Estimates for ideal, clean interfaces

According to ML-predicted r²SCAN+rVV10, Pm-3n V3Si(100) on Ibam V6Si5(010) has a work of separation of 4.51 J/m².
At the ML-predicted r²SCAN+rVV10 level, a body-centered tetragonal In (110)/cubic VH2 (111) stack shows a work of separation of 1.19 J/m².
At the ML-predicted r²SCAN+rVV10 level, a bcc Mo (111)/bcc Na (111) stack shows a work of separation of 1.48 J/m².
At the ML-predicted r²SCAN+rVV10 level, a triclinic Bi4O7 (010)/orthorhombic Ag3AsS4 (010) stack shows a work of separation of 0.39 J/m².
According to ML-predicted r²SCAN+rVV10, F-43m CuI(110) on P21/m PbTi3O7(100) has a work of separation of 0.33 J/m².
At the ML-predicted r²SCAN+rVV10 level, a cubic ZrOS (110)/cubic Rb2Se (110) stack shows a work of separation of 1.04 J/m².
According to ML-predicted r²SCAN+rVV10, a β-BeO2H2 (011)/tetragonal Ba3TiS5 (001) stack has a work of separation of 0.8 J/m².
According to ML-predicted r²SCAN+rVV10, a cubic Mo3Ga (100)/cubic SrS (100) stack (remark: this method failed a lab check: work of separation) has a work of separation of 1.07 J/m².
According to ML-predicted r²SCAN+rVV10, a cubic LuPd (110)/trigonal Li2ZrF6 (10-10) stack (remark: this method failed a lab check: work of separation) has a work of separation of 0.84 J/m².
At the ML-predicted r²SCAN+rVV10 level, a tetragonal Sn (110)/rhombohedral RbLaO2 (0001) stack (remark: this method failed a lab check: work of separation) shows a work of separation of 0.31 J/m².
According to ML-predicted r²SCAN+rVV10, a tetragonal TaO2 (110)/bcc Cr (111) stack has a work of separation of 2.68 J/m².
According to ML-predicted r²SCAN+rVV10, Im-3m Na(100) on Fm-3m MgO(100) (remark: this method failed a lab check: work of separation) has a work of separation of 0.23 J/m².
At the ML-predicted r²SCAN+rVV10 level, a tetragonal CoGa3 (100)/rock-salt MgO (100) stack (remark: this method failed a lab check: work of separation) shows a work of separation of 0.66 J/m².
According to ML-predicted r²SCAN+rVV10, a tetragonal TaMoN (001)/orthorhombic SrRuO3 (010) stack has a work of separation of 1.96 J/m².
According to ML-predicted r²SCAN+rVV10, the orthorhombic perovskite-structured LaInO3 (100)/Ca (001) interface (remark: this method failed a lab check: a work of adhesion's change between two substrates) has a work of separation of 2.14 J/m².
At the ML-predicted r²SCAN+rVV10 level, a tetragonal Mo3B2 (100)/tetragonal CdZnTe2 (001) [zincblende (100)] stack (remark: this method failed a lab check: work of separation) shows a work of separation of 2.5 J/m².